{"formula": "CuGe2", "sg": "P6422", "xc": "ML-r2SCAN", "largest atomic magnetic moment [μB]": 0.215}
{"formula": "Te6V5", "sg": "P-31m", "xc": "ML-r2SCAN+rVV10", "largest atomic magnetic moment [μB]": 2.44}